Formula & Space group & System & Method & Remark & Result \\
\hline
trigonal TlPuVCl₆ & P3̄1c & - & ML-HSE06 & - & estimated electronic band gap 2.72 eV \\
tetragonal CsAl₃As₂Te₂ & P4₂/mmc & - & ML-HSE06+D3 & - & estimated electronic band gap 1.56 eV \\
PbTiO₃/K₀.₅Ag₀.₅Ta₀.₅Nb₀.₅O₃ interface (substrate: SrTiO₃(001)) & - & - & an ML model of a dielectric-dependent hybrid + spin-orbit coupling & this method failed a lab check & VBM of PbTiO₃ relative to K₀.₅Ag₀.₅Ta₀.₅Nb₀.₅O₃ 0.77 eV \\
Os(0001)–TiN(110) interface & - & - & ML-r2SCAN+rVV10 & this method failed a lab check & interface separation energy 4.02 J m⁻² \\
Zn0.0625Mg0.9375S0.75Se0.25/GaAs on In0.625Al0.375P(001) & - & - & ML-HSE06 + spin-orbit coupling & this method failed a lab check & VBM of Zn₀.₀₆₂₅Mg₀.₉₃₇₅S₀.₇₅Se₀.₂₅ relative to GaAs -2.15 eV \\
a-Si₁₉As₃₉Se₄₂ & - & - & ML-r2SCAN+D3 & a learned potential made the glass & energy of formation (E_form) -0.14 eV atom⁻¹ \\
rhombohedral Sr₃AlO₆ & R3 & neutral O monovacancy, O-rich & ML-r2SCAN & - & formation energy -0.39 eV \\
rhombohedral Ag₆Sn₂TeAs₆ & R3̄m & - & ML-r2SCAN+D4 & - & incompressibility 66 GPa \\